Estimated by a model fitted to DFT

We ran estimated HSE06 hybrid DFT on substitutional Mo on the Ga site adjacent to the As vacancy (Mo_Ga–V_As) in zinc-blende gallium arsenide (remark: shallow levels aren't counted) and found that its double donor level (+/2+) above Ev is 0.17 eV.